Estimates for ideal, clean interfaces

{"formula": "TiSi2(021) (Cmcm)/CdCN2(01-12) interface", "xc": "ML-predicted r²SCAN+rVV10", "remark": "this method failed a lab check: work of separation", "work of separation [J/m²]": 0.9}
{"formula": "VTc(100)/K(100) interface", "xc": "ML-predicted r²SCAN+rVV10", "work of separation [J/m²]": 0.93}